Surrogate-model predictions for possibly hypothetical materials.

MgGe(PO4)2 (space group C2/m), Mg vacancy, in the growth that favours it most
functional: ML-r²SCAN with HSE06 band edges
remark: further charges may be stable
formation energy with Fermi level in mid gap: 1.0 eV

Fddd InOF(101) on Pnma GdGaO3(001)
functional: ML-r²SCAN+rVV10
remark: this method failed a lab check
work of separation: 2.0 J/m²

WLaC4(110) (space group Cmmm)
functional: ML-DFT (r2SCAN)
work function: 2.8 eV

RhCdTm3(211) (space group Pm-3m)
functional: ML-DFT (r2SCAN)
work function: 3.2 eV

Al2Ni3Sc (space group P6/mmm)
functional: ML-DFT (r2SCAN)
formation energy: -0.6 eV/atom

TiZrS2 (space group P4/mmm)
functional: ML-DFT (r2SCAN)
estimated band gap: 0.0 eV

Ru2Sr13(01-1) (space group P-1)
functional: ML-DFT (r2SCAN)
surface energy: 0.4 J/m2

Fr2Te3 (space group Cmc2_1)
functional: ML-r²SCAN+rVV10
electron effective mass: 0.4 m_e